Calculated results with some random noise added

Q: What does approximate HSE06 give for a Cu_i center in m-HfO2?
A: The trap depth Ec − Et (2+/+) is 3.64 eV.